Machine-learning estimates, not calculations

surrogate r2SCAN+rVV10 run on Ir(110) on top of hexagonal GaN(10-10) (remark: this method failed a lab check: work of separation) finished: work of separation = 2.79 J m⁻²
surrogate r2SCAN+rVV10 run on ScVO4(101) on top of cubic ZnS(110) finished: work of separation = 0.63 J m⁻²
surrogate r2SCAN+rVV10 run on LaH2(110) on top of KErTe2(10-14) (remark: this method failed a lab check: work of separation) finished: work of separation = 0.87 J m⁻²
surrogate r2SCAN+rVV10 run on SmRh(110) on top of Ho(10-10) finished: work of separation = 2.84 J m⁻²
surrogate r2SCAN+rVV10 run on SrMg(111) on top of TiRe(111) finished: work of separation = 2.92 J m⁻²
surrogate r2SCAN+rVV10 run on YSi(001) on top of MoGe2(100) finished: work of separation = 1.97 J m⁻²
surrogate r2SCAN+rVV10 run on K3P(10-10) on top of Ba3P2O8(0001) finished: work of separation = 0.79 J m⁻²
surrogate r2SCAN+rVV10 run on Sc2C(0001) on top of HfO2(010) [Pbca] (remark: this method failed a lab check: work of separation) finished: work of separation = 2.8 J m⁻²
surrogate r2SCAN+rVV10 run on Ti2GaC(0001) on top of Sc2C(01-11) finished: work of separation = 3.17 J m⁻²
surrogate r2SCAN+rVV10 run on Hf5Ge3(0001) on top of Ac(111) finished: work of separation = 2.21 J m⁻²
surrogate r2SCAN+rVV10 run on Ti(10-10) on top of Pb(111) finished: work of separation = 2.41 J m⁻²
surrogate r2SCAN+rVV10 run on ScB12(110) on top of Gd2O3(110) (remark: this method failed a lab check: work of separation) finished: work of separation = 2.48 J m⁻²